Surrogate-model predictions

Calculations on Fe(110)/Al-terminated AlB2(0001) with ML-predicted r²SCAN+rVV10 (remark: this method has passed no lab check, and failed one on pairs that react) yield a work of separation of 4.4 J/m².
With ML-predicted r²SCAN+rVV10, we obtain for a film of orthorhombic CaTi2O4(001) on B2 PrHg(111) a work of separation of 1.8 J/m².
With ML-predicted r²SCAN+rVV10, we obtain for a film of tetragonal TiAl3(112) on cubic ZrB12(110) a work of separation of 3.7 J/m².
With ML-predicted r²SCAN+rVV10, we obtain for P213 CoSi(110) on Fddd Sc2S3(001) (remark: this method failed a lab check: work of separation) a work of separation of 0.9 J/m².
With ML-predicted r²SCAN+rVV10, we obtain for a film of cubic LaMg(110) on MgCu2-type ZrW2(100) a work of separation of 3 J/m².
With ML-predicted r²SCAN+rVV10, we obtain for P63/mmc Tm(10-10) on P4/mmm TaRu(101) a work of separation of 3.5 J/m².
With ML-predicted r²SCAN+rVV10, we obtain for a film of hexagonal NbSe2(0001) on cubic BaZrO3(100) (remark: this method failed a lab check: work of separation) a work of separation of 0.6 J/m².
With ML-predicted r²SCAN+rVV10, we obtain for a film of face-centered cubic Pd(110) on rhombohedral perovskite LaCuO3(10-14) a work of separation of 2.2 J/m².
With ML-predicted r²SCAN+rVV10, we obtain for a film of hexagonal SrPd5(0001) on hexagonal Be(10-11) a work of separation of 4.2 J/m².
Calculations on R32 Ni3S2(01-12) on Im-3m Ta(110) with ML-predicted r²SCAN+rVV10 yield a work of separation of 4 J/m².
With ML-predicted r²SCAN+rVV10, we obtain for R-3m RbLaO2(10-14) on R-3m TlSbTe2(0001) a work of separation of 0.3 J/m².
Calculations on a film of body-centered cubic Ra(110) on monoclinic Ni3Sn4(001) with ML-predicted r²SCAN+rVV10 yield a work of separation of 1.5 J/m².
With ML-predicted r²SCAN+rVV10, we obtain for a film of cubic KMgF3(110) on orthorhombic LaGaO3(001) a work of separation of 2.1 J/m².
With ML-predicted r²SCAN+rVV10, we obtain for a film of cubic YbHg(110) on orthorhombic TlF(100) (remark: this method failed a lab check: work of separation) a work of separation of 0.8 J/m².
With ML-predicted r²SCAN+rVV10, we obtain for a film of CsCl-type YbPd(111) on cubic CaO(100) (remark: this method failed a lab check: work of separation) a work of separation of 1 J/m².
Calculations on a film of tetragonal BiOCl(001) on orthorhombic SrSnO3(010) with ML-predicted r²SCAN+rVV10 yield a work of separation of 0.6 J/m².
With ML-predicted r²SCAN+rVV10, we obtain for Fm-3m Rh2P(110) on I-42d CaGeN2(001) (remark: this method failed a lab check: work of separation) a work of separation of 2.2 J/m².
With ML-predicted r²SCAN+rVV10, we obtain for a film of CsCl-type ErMg(100) on orthorhombic perovskite SrNbO3(010) a work of separation of 2.8 J/m².
Calculations on a film of tetragonal CoGa3(111) on orthorhombic YGe(010) with ML-predicted r²SCAN+rVV10 yield a work of separation of 2.2 J/m².
Calculations on Pm-3n V3Sn(100) on P63mc MgTe(11-20) with ML-predicted r²SCAN+rVV10 (remark: this method failed a lab check: work of separation) yield a work of separation of 1.4 J/m².
Calculations on AgMg(110)/LiCl(001) with ML-predicted r²SCAN+rVV10 (remark: this method failed a lab check: a work of adhesion's change between two substrates) yield a work of separation of 0.3 J/m².
Calculations on a film of cubic Ge(111) on orthorhombic Si2N2O(110) with ML-predicted r²SCAN+rVV10 yield a work of separation of 1.4 J/m².
Calculations on Fm-3m Cu(100) on Fd-3m ScNi2(110) with ML-predicted r²SCAN+rVV10 yield a work of separation of 3.8 J/m².
Calculations on a film of hexagonal Zr(0001) on orthorhombic LaScO3(100) with ML-predicted r²SCAN+rVV10 (remark: this method failed a lab check: work of separation) yield a work of separation of 2.1 J/m².
With ML-predicted r²SCAN+rVV10, we obtain for a film of orthorhombic NbB(111) on monoclinic La2SiO5(010) (remark: this method failed a lab check: work of separation) a work of separation of 1.5 J/m².
Calculations on P63/mmc NbSe2(0001) on Fm-3m SrS(100) with ML-predicted r²SCAN+rVV10 (remark: this method failed a lab check: work of separation) yield a work of separation of 0.5 J/m².
With ML-predicted r²SCAN+rVV10, we obtain for a film of cubic SrHg(111) on rhombohedral YOF(0001) (remark: this method failed a lab check: work of separation) a work of separation of 0.6 J/m².
Calculations on a film of orthorhombic BiTi8O7(010) on orthorhombic Ir2Si(100) with ML-predicted r²SCAN+rVV10 yield a work of separation of 3.4 J/m².
With ML-predicted r²SCAN+rVV10, we obtain for W(110)/Sb2O3(100) (remark: this method failed a lab check: a work of adhesion's change between two substrates) a work of separation of 0.9 J/m².
With ML-predicted r²SCAN+rVV10, we obtain for P42/n Hf3Ge(110) on Pm-3m TiRu(110) a work of separation of 4.4 J/m².
With ML-predicted r²SCAN+rVV10, we obtain for a film of tetragonal Hf3Si2(100) on hexagonal Tm(10-10) a work of separation of 3 J/m².
Calculations on a film of hexagonal Cr2AlC(0001) on hexagonal BaAgSb(10-10) with ML-predicted r²SCAN+rVV10 (remark: this method failed a lab check: work of separation) yield a work of separation of 1.6 J/m².